| Formula | Symmetry | System | Functional | Remark | Donor ionization energy (+/0) [eV] |
|---|---|---|---|---|---|
| Au2O3 | Fdd2 | interstitial Cu | ML-r2SCAN with HSE06 band edges | further charges may be stable | 0.33 |
| Si | Fd-3m | P on Si's site | ML-HSE06 hybrid DFT | further charges may be stable | 0.03 |
| SrThAlBiO6 | P-1, triclinic | Sr on the Th site (Sr_{Th}) | ML-r2SCAN with HSE06 band edges | further charges may be stable | 3.91 |
| Ca2CoSb | Fm-3m, cubic | substitutional Si on the Sb site (Si_{Sb}) | ML-r2SCAN+rVV10 with HSE06 band edges | further charges may be stable | 0.78 |
| ZnTa2O6 | Pbcn | F on O's site | ML-r2SCAN with HSE06 band edges | further charges may be stable | 0.49 |
| Ge(TeO3)2 | P21/c, monoclinic | substitutional Cl on the O site (Cl_{O}) | ML-r2SCAN with HSE06 band edges | further charges may be stable | 2.24 |
| bixbyite-type chromium(III) oxide | - | substitutional Mn on the Cr site (Mn_{Cr}) | ML-HSE06 hybrid DFT | further charges may be stable | 2.73 |
| Sr2CaP2 | Ibam, orthorhombic | substitutional Eu on the Ca site (Eu_{Ca}) | ML-r2SCAN+rVV10 with HSE06 band edges | further charges may be stable | 1.55 |
| Sr6Mg2Nb4CO20 | I-4m2 | Li on Mg's site | ML-r2SCAN with HSE06 band edges | further charges may be stable | 3.36 |
| silver aluminum oxide (AgAlO2) | R-3m, rhombohedral | substitutional Sr on the Ag site (Sr_{Ag}) | ML-HSE06 hybrid DFT | further charges may be stable | 0.08 |
| AlN | F-43m | interstitial N | ML-HSE06 hybrid DFT | further charges may be stable | 2.20 |
| NiSb2Se4 | C2/m, monoclinic | substitutional F on the Se site (F_{Se}) | ML-HSE06 hybrid DFT | further charges may be stable | 0.40 |
| Ga4AlSb5 | R3m, rhombohedral | substitutional Si on the Ga site (Si_{Ga}) | ML-HSE06 hybrid DFT | further charges may be stable | 0.00 |
| CdGeTe2 | I-42d, tetragonal | Ge on the Cd site (Ge_{Cd}) | ML-DD-RSH-CAM | further charges may be stable | 0.91 |
| CuSnAsS | R3m, rhombohedral | substitutional Mg on the Cu site (Mg_{Cu}) | ML-r2SCAN with HSE06 band edges | further charges may be stable | 0.01 |
| Mg8B5N10Cl | Imma, orthorhombic | B-site vacancy (V_{B}) | ML-r2SCAN with HSE06 band edges | further charges may be stable | 1.40 |
| Sc2InS4 | C2/m | S on In's site | ML-DD-RSH-CAM | further charges may be stable | 1.35 |
| silicon dioxide (SiO2) | P3221, trigonal | substitutional S on the O site (S_{O}) | ML-HSE06 hybrid DFT | further charges may be stable | 6.33 |
| cerium dioxide (CeO2) | Fm-3m, cubic | interstitial H atom (H_{i}) | ML-HSE06 hybrid DFT | further charges may be stable | 0.59 |
| P2O5 | P212121 | Si on P's site | ML-HSE06 hybrid DFT | further charges may be stable | 6.40 |
| calcium peroxide (CaO2) | P-3m1, trigonal | substitutional Cl on the O site (Cl_{O}) | ML-HSE06 hybrid DFT | further charges may be stable | 3.71 |
| Mg3HgS4 | P-43m, cubic | substitutional Al on the Mg site (Al_{Mg}) | ML-DD-RSH-CAM | further charges may be stable | 0.21 |
| Mg2GeO4 | Pnma | Al on Ge's site | ML-r2SCAN with HSE06 band edges | further charges may be stable | 5.04 |
| Ca2HgSe3 | P1, triclinic | substitutional Li on the Ca site (Li_{Ca}) | ML-r2SCAN with HSE06 band edges | further charges may be stable | 1.62 |
| SmY3Al2O9 | P21/c, monoclinic | interstitial Sm (Sm_{i}) | ML-DD-RSH-CAM | further charges may be stable; 4f levels left out | 1.51 |
| HgZnO2 | P4332, cubic | interstitial O (O_{i}) | ML-HSE06 hybrid DFT | further charges may be stable | 1.55 |
| Be2Ge3As2Te | P-4m2, tetragonal | Te-site vacancy (V_{Te}) | ML-HSE06 hybrid DFT | further charges may be stable | 0.72 |
| Bi3SbTe6 | R-3m, rhombohedral | substitutional N on the Te site (N_{Te}) | ML-r2SCAN+rVV10 with HSE06 band edges | further charges may be stable | 0.69 |
| Pb4SiTi3O12 | I4mm | Nb on Si's site | ML-HSE06 hybrid DFT | further charges may be stable | 0.43 |
| SrGaAlS4 | P4/nbm, tetragonal | substitutional F on the S site (F_{S}) | ML-r2SCAN with HSE06 band edges | further charges may be stable | 0.81 |
| Ba5Mg6Hg4Te15 | P63/mcm, hexagonal | Ba on the Te site (Ba_{Te}) | ML-r2SCAN+rVV10 with HSE06 band edges | further charges may be stable | 0.37 |